Learned estimates of DFT results for real and hypothetical materials (not calculations).

We ran ML-r²SCAN on a learned potential's paths on Ca vacancy migration in Al6Ca2O11 (space group Pnnm) (ion charge: 2, path: the easiest) and found that its migration energy is 1.60 eV.
We ran ML-r²SCAN+rVV10 on amorphous TiScOxNy (Ti:Sc = 75:25, O:N = 93:7) (remark: a learned potential made the glass) and found that its formation energy relative to the pure elements is -3.30 eV atom⁻¹.